Learned estimates of DFT results for possibly hypothetical materials (not simulated directly).

ML-r2SCAN+U gives the (114) surface plane of F4 Pb1 [I41/a] an ionization energy of 10.2 eV.

ML-r2SCAN predicts that the (31-1) surface plane of ordered Sn0.5Si0.5F3 [C2/c] has an ionization energy of 8.5 eV.

ML-r2SCAN predicts that the (001) surface plane of B1 In3 O6 [P21212] has an ionization energy of 6.5 eV.

ML-r2SCAN gives the (103) surface of ZnAl2GeN4 [I-42m] an ionization energy of 5.3 eV.

ML-r2SCAN+U+rVV10 gives the (100) surface plane of Mg1 Ni1 Pt1 S4 Zn1 [P42nm] an ionization energy of 5.4 eV.

ML-r2SCAN predicts that the (001) surface plane of Cd1 Mg1 Se1 Te2 Zn1 [P4/mmm] has an ionization energy of 5.6 eV.

ML-r2SCAN predicts that the (001) surface plane of Co2 O8 Pb1 Pd2 Sr1 [Imma] has an ionization energy of 4.1 eV.

ML-r2SCAN gives the (110) surface of NbNS [P213] an ionization energy of 6.4 eV.

ML-r2SCAN+rVV10 gives the (010) surface of Ag2CdSiTe4 [Pc] an ionization energy of 5.3 eV.

ML-r2SCAN+U predicts that the (10-10) surface plane of Fe1 In1 O3 [P63/mmc] has an ionization energy of 5.7 eV.

ML-r2SCAN+U+rVV10 gives the (010) surface plane of K1 O7 Re1 W1 [Cmc21] an ionization energy of 6.5 eV.

ML-r2SCAN predicts that the (100) surface plane of C4H8Li2N8O10 [P-1] has an ionization energy of 6.7 eV.

ML-r2SCAN+rVV10 gives the (110) surface plane of Cs2 F6 Pt1 [Fm-3m] an ionization energy of 7.2 eV.

ML-r2SCAN+U predicts that the (101) surface plane of Ca2 F6 Mn1 [P42/mnm] has an ionization energy of 5.8 eV.

ML-r2SCAN+rVV10 predicts that the (100) surface plane of Cd1 Fr1 Li1 Po2 [I-4m2] has an ionization energy of 4.5 eV.

ML-r2SCAN predicts that the (0001) surface plane of S2 Sb2 Se1 [P-3m1] has an ionization energy of 5.9 eV.

ML-r2SCAN+rVV10 gives the (101) surface plane of Ga2 Ge2 O7 [P21/m] an ionization energy of 8.4 eV.

ML-r2SCAN predicts that the (130) surface plane of B1 Mo1 O4 [Cmcm] has an ionization energy of 6.1 eV.

ML-r2SCAN+rVV10 predicts that the (100) surface of MnTaTe [F-43m] has an ionization energy of 3.7 eV.

ML-r2SCAN+rVV10 predicts that the (0001) surface plane of F6 Zn1 Zr1 [R-3] has an ionization energy of 10.0 eV.

ML-r2SCAN predicts that the (11-2) surface plane of As4 B3 In3 P4 Te3 [P1] has an ionization energy of 5.1 eV.

ML-r2SCAN gives the (131) surface plane of Hf2 O6 Ti1 [Fddd] an ionization energy of 7.2 eV.

ML-r2SCAN gives the (110) surface plane of Ca1 S4 Tb2 [I-42d] (remark: 4f levels left out) an ionization energy of 5.8 eV.

ML-r2SCAN+U+rVV10 gives the (001) surface of RuTaO4 [P-1] an ionization energy of 5.6 eV.